Machine-learning estimates, not calculations

formula; theory; remark; work of separation [J/m²]
LiZn(111) (Fd-3m) on a WSe2(0001) (P6_3/mmc) substrate; ML-estimated r²SCAN+rVV10; this method failed a lab check: work of separation; 0.62
Cmc21 WP2(111) on Fm-3m TiN(100); ML-estimated r²SCAN+rVV10; -; 1.81
Mo(100) (Im-3m) on a WB(112) (I4_1/amd) substrate; ML-estimated r²SCAN+rVV10; -; 5.55
P-4m2 CdZnTe2(001) [zincblende (100)] on Fm-3m SnTe(110); ML-estimated r²SCAN+rVV10; -; 0.49
I4/mcm Cr5B3(112) on Cmce FeSi2(110); ML-estimated r²SCAN+rVV10; this method failed a lab check: work of separation; 5.01
YNi2(111) (Fd-3m) on a NiSi2(111) (Fm-3m) substrate; ML-estimated r²SCAN+rVV10; -; 3.84
Fm-3m NaH(100) on Cc Cu2SiSe3(010); ML-estimated r²SCAN+rVV10; -; 0.38
CuSbS2(001) (Pnma) on a PtS(110) (P4_2/mmc) substrate; ML-estimated r²SCAN+rVV10; -; 1.03
V3Si(110) (Pm-3n) on a ZrSe2(0001) (P-3m1) substrate; ML-estimated r²SCAN+rVV10; this method failed a lab check: work of separation; 2.31
CuTe(001) (Pmmn) on a Nb2O5(001) (C2/c) substrate; ML-estimated r²SCAN+rVV10; this method failed a lab check: work of separation; 0.25
BeS(100) (F-43m) on an OsAl2(001) (I4/mmm) substrate; ML-estimated r²SCAN+rVV10; -; 1.44
Nb3Si(100) (P4_2/n) on a BaPd(111) (Cmcm) substrate; ML-estimated r²SCAN+rVV10; -; 2.06